Rough figures, taken from calculations and perturbed at random

- α-CaF2, substitutional O on the F site directly beside the V_F defect: approximate HSE06 (remark: the host may rearrange around O_F–v_F(+2)) thermodynamic +2/+1 level above the valence band 2.04 eV
- silicon, single Pt atom replacing Si immediately neighbouring an extra C atom between lattice sites: approximate HSE06 (remark: Pt_Si–C_i(0) can rearrange into a lower defect; the host may rearrange around Pt_Si–C_i(0); Pt_Si–C_i can rearrange into a lower defect) 0/-1 level relative to the VBM 0.63 eV